Estimates for ideal, clean interfaces

With ML-predicted r²SCAN+rVV10, we obtain for TiRe(111) on BiI$_3$(0001) (remark: this method failed a lab check: work of separation) a work of separation (WoS) of 1.55 J/m^2.

Calculations on Ni(001) on ZnAl2O4(001) (spinel structure) with ML-predicted r²SCAN+rVV10 (remark: this method failed a lab check: a work of adhesion's change between two substrates) yield an interfacial cleavage energy of 1.57 J/m^2.

With ML-predicted r²SCAN+rVV10, we obtain for P63/mcm Zr5Al3C(10-11) on P4/mmm FePt(001) a work of separation (WoS) of 4.19 J/m^2.

With ML-predicted r²SCAN+rVV10, we obtain for hexagonal Co(0001) on TlBiTe$_2$(0001) (remark: this method failed a lab check: work of separation) a work of separation (WoS) of 0.65 J/m^2.

With ML-predicted r²SCAN+rVV10, we obtain for P42/mnm Ti2N(110) on I4/m Zr5Te4(110) a work of separation (WoS) of 2.14 J/m^2.

Calculations on NiAs(10$\bar{1}$0) on TiGa$_3$(112) with ML-predicted r²SCAN+rVV10 yield a work of separation (WoS) of 1.88 J/m^2.

Calculations on Pnma CaTiO3(100) on P-4m2 Si3Ge(112) [diamond structure (110)] with ML-predicted r²SCAN+rVV10 yield a work of separation (WoS) of 1.92 J/m^2.

With ML-predicted r²SCAN+rVV10, we obtain for Sn(100) on MnO$_2$(110) (remark: this method failed a lab check: work of separation) a work of separation (WoS) of 1.49 J/m^2.

Calculations on RuB$_2$(001) on Pt$_3$Ge(101) with ML-predicted r²SCAN+rVV10 yield a work of separation (WoS) of 4.15 J/m^2.

With ML-predicted r²SCAN+rVV10, we obtain for Fe$_3$Al(110) on BaSnO$_3$(110) (remark: this method failed a lab check: work of separation) a work of separation (WoS) of 2.73 J/m^2.

Calculations on YCu$_5$(10$\bar{1}$0) on CrBr$_3$(0001) with ML-predicted r²SCAN+rVV10 (remark: this method failed a lab check: work of separation) yield a work of separation (WoS) of 0.49 J/m^2.

With ML-predicted r²SCAN+rVV10, we obtain for ZnTe(110) on Mg$_2$Ge(110) a work of separation (WoS) of 1.28 J/m^2.

With ML-predicted r²SCAN+rVV10, we obtain for Sb$_2$Te(0001) on HfO$_2$(010) (Pbca) (remark: this method failed a lab check: work of separation) a work of separation (WoS) of 0.5 J/m^2.

With ML-predicted r²SCAN+rVV10, we obtain for C2/c Pd5B2(100) on P2/c ScTaO4(110) (remark: this method failed a lab check: work of separation) a work of separation (WoS) of 1.14 J/m^2.

Calculations on HgPo(100) on Mg$_3$Sb$_2$(10$\bar{1}$1) with ML-predicted r²SCAN+rVV10 (remark: this method failed a lab check: work of separation) yield a work of separation (WoS) of 0.82 J/m^2.

Calculations on R-3m HgIn(10-14) on P42/mnm MoO2(100) with ML-predicted r²SCAN+rVV10 yield a work of separation (WoS) of 0.78 J/m^2.

Calculations on Sr$_2$Sn(001) on Bi$_2$SiO$_5$(110) with ML-predicted r²SCAN+rVV10 yield a work of separation (WoS) of 1.92 J/m^2.

With ML-predicted r²SCAN+rVV10, we obtain for Ta(100) on TmOI(001) (remark: this method failed a lab check: work of separation) a work of separation (WoS) of 0.78 J/m^2.

With ML-predicted r²SCAN+rVV10, we obtain for P63/mmc MnSb(10-11) on Pbcn Mo2C(101) a work of separation (WoS) of 3.26 J/m^2.

Calculations on NdCd(111) on MnIr(112) with ML-predicted r²SCAN+rVV10 yield a work of separation (WoS) of 3.28 J/m^2.

With ML-predicted r²SCAN+rVV10, we obtain for Mo$_2$C(010) on Sr$_3$SiO$_5$(110) (remark: this method failed a lab check: work of separation) a work of separation (WoS) of 1.75 J/m^2.

Calculations on MoP(0001) on SrRuO$_3$(100) with ML-predicted r²SCAN+rVV10 yield a work of separation (WoS) of 3.15 J/m^2.

Calculations on TiW(111) [bcc (111)] on Co$_2$MnAl(110) with ML-predicted r²SCAN+rVV10 yield a work of separation (WoS) of 4.18 J/m^2.

Calculations on Mo(111) on In$_6$S$_7$(001) with ML-predicted r²SCAN+rVV10 (remark: this method failed a lab check: work of separation) yield a work of separation (WoS) of 2.7 J/m^2.